Estimates, from a fitted model

Columns: ML-estimated band gap [eV]; ML-estimated thermal conductivity [W m⁻¹ K⁻¹]; ML-estimated formation enthalpy [eV/atom]
Rb₂AgBiBr₆ | 2.1 0.366 -1.2
Tl₂Zn₃Se₄ | 2.0 0.82 -0.65
Ga₁.₉₅Cu₀.₀₉Se₂.₉₁ | 2.0 2.15 -0.79
AlCuTeSe | 2.3 2.98 -0.61
YBiFe₂O₆ | 1.8 2.83 -2.2
NiYb₂O₄ | 3.5 4.17 -3.0
Ag₂Gd₂GeSe₆ | 1.6 0.59 -1.1
Eu₀.₂₅Ba₀.₇₅Lu₂S₄ | 2.3 1.33 -2.4
Ge0.68TePb0.32 | 0.51 0.84 -0.28
Ag₀.₆Li₂.₄N | 1.7 3.65 -0.35
Sr₁₃Si₆Sn₈As₂₂ (I4̄2m, No. 121) | 0.9 1.19 -0.73
FeGaCd₉O₁₂ | 2.3 3.77 -1.4
VZnCuO4 | 1.9 2.25 -1.8
FeGe₄P₄ | 0.9 5.0 -0.22
Tl₂Hg₀.₉₄Mg₀.₀₆SnSe₄ | 1.1 0.357 -0.38
Rb3Nb0.97Ta0.03O4 | 4.7 1.09 -2.4